Estimated by a model fitted to DFT

P-3m1 ZrTe2(0001)/P4_12_12 SiO2(001) stack | ML-estimated r2SCAN+rVV10 (remark: this method failed a lab check: work of separation) | interface separation energy: 0.39 J/m2
Fd-3m ScNi2(110)/Pm-3m Ca3SnO(110) stack | ML-estimated r2SCAN+rVV10 (remark: this method failed a lab check: work of separation) | interface separation energy: 2.11 J/m2
Pm-3m SmRh(111)/P6_3/mmc WSe2(0001) stack | ML-estimated r2SCAN+rVV10 (remark: this method failed a lab check: work of separation) | interface separation energy: 1.16 J/m2
P6/mmm SrPd5(11-21)/P-6m2 MoP(10-11) stack | ML-estimated r2SCAN+rVV10 | interface separation energy: 3.14 J/m2
Pnma ZrGe(010)/Pmmn CuTe(001) stack | ML-estimated r2SCAN+rVV10 | interface separation energy: 1 J/m2
P-42_1c Pd4Se(100)/P3_121 BaZnO2(0001) stack | ML-estimated r2SCAN+rVV10 (remark: this method failed a lab check: work of separation) | interface separation energy: 1.41 J/m2
Fm-3m DyH2(111)/Fm-3m InTe(110) stack | ML-estimated r2SCAN+rVV10 | interface separation energy: 1.22 J/m2
I4_1md NbAs(001)/Fd-3m Y2Ti2O7(100) stack | ML-estimated r2SCAN+rVV10 (remark: this method failed a lab check: work of separation) | interface separation energy: 1.65 J/m2
CuPd(110) in contact with CuAl2-structured Ni2B(101) | ML-estimated r2SCAN+rVV10 (remark: this method has passed no lab check, and failed one on pairs that react) | work of interfacial separation per unit area: 3.84 J/m2
Im-3m Ta(110) on I4/mmm OsAl2(101) | ML-estimated r2SCAN+rVV10 (remark: this method failed a lab check: work of separation) | interface separation energy: 4.04 J/m2
I4/mmm In(110)/Pm-3n V3Sb(110) stack | ML-estimated r2SCAN+rVV10 | interface separation energy: 3.29 J/m2
Pnnm NiSb2(110)/Fd-3m Ge(100) stack | ML-estimated r2SCAN+rVV10 (remark: this method failed a lab check: work of separation) | interface separation energy: 2.52 J/m2
Imm2 Cu2GeTe3(010)/Ama2 Sr2GeSe4(100) stack | ML-estimated r2SCAN+rVV10 (remark: this method failed a lab check: work of separation) | interface separation energy: 0.47 J/m2
Fm-3m LaS(100)/P6/mmm AlB2(0001) stack | ML-estimated r2SCAN+rVV10 | interface separation energy: 2.36 J/m2
P42/mnm V8N(100) on I4/mmm SrGa4(112) | ML-estimated r2SCAN+rVV10 | interface separation energy: 3.24 J/m2
R-3c Ni3C(10-14)/I4/mcm Ir3Si(101) stack | ML-estimated r2SCAN+rVV10 | interface separation energy: 4.27 J/m2